Properties predicted by machine learning for real and hypothetical materials:

Within ML-r2SCAN, the AuNb/a-SiO₂ interface (remark: a learned potential made the glass; this method failed a lab check) is found to have an effective work function of 4.3 eV.
Within ML-r2SCAN, Ni3Sb on amorphous HfO2 (remark: a learned potential made the glass; this method failed a lab check) is found to have an effective work function of 4.3 eV.
Within ML-r2SCAN, Al3Si on amorphous HfO2 (remark: a learned potential made the glass; this method failed a lab check) is found to have an effective work function of 3.5 eV.
the Sr₃Co/a-Al₂O₃ interface, interfacial oxygen 7 nm⁻² was studied in ML-r2SCAN (remark: a learned potential made the glass; this method failed a lab check), where its effective work function equals 3.2 eV.